Task: estimate the ML-DFT (r2SCAN) result for the CuLu₂O₂(SeO₄)₂(100) surface (P2₁/c, monoclinic) (from the bulk band edges).
Answer: ionization potential 7.44 eV

Q: What does ML-hybrid DFT (HSE06) give for the AgAlSiS₄(100) surface (I-4, tetragonal) (from the bulk band edges)?
A: The ionization potential is 7.77 eV.

Task: estimate the ML-hybrid DFT (HSE06) result for the (010) surface of CaMg2Se3 (Immm) (from the bulk band edges).
Answer: ionization potential 5.32 eV

Q: What does ML-DFT (r2SCAN) give for a (10-12)-oriented surface of GaO(OH) (P6₃mc, hexagonal) (from the bulk band edges)?
A: The ionization potential is 8.08 eV.

Task: estimate the ML-DFT (r2SCAN) result for the (10-1) surface of BaPO3F (P21/c) (from the bulk band edges).
Answer: ionization potential 6.94 eV

Q: What does ML-r2SCAN+rVV10 give for the Ca₄MgSe₅(10-110) surface (R-3m, rhombohedral) (from the bulk band edges)?
A: The ionization potential is 4.98 eV.

Q: What does ML-hybrid DFT (HSE06) give for the (010) surface of CsLiCl2 (C2/c) (from the bulk band edges)?
A: The ionization potential is 7.18 eV.

Q: What does ML-r2SCAN+U give for the MgTcO₃(10-11) surface (R-3m, rhombohedral) (from the bulk band edges)?
A: The ionization potential is 5.21 eV.

Q: What does ML-hybrid DFT (HSE06) give for the Bi₂(TeO₄)₃(100) surface (C2/c, monoclinic) (from the bulk band edges)?
A: The ionization potential is 7.61 eV.

Task: estimate the ML-DFT (r2SCAN) result for the (111) surface of K2SO4 (Fddd) (from the bulk band edges).
Answer: ionization potential 5.11 eV

Task: estimate the ML-hybrid DFT (HSE06) result for the (011) surface of AgHgVO4 (Imma) (from the bulk band edges).
Answer: ionization potential 6.64 eV

Q: What does ML-DFT (r2SCAN) give for the LiNdSn₂O₆(010) surface (Pmc2₁, orthorhombic) (from the bulk band edges) (remark: 4f levels left out)?
A: The ionization potential is 7.29 eV.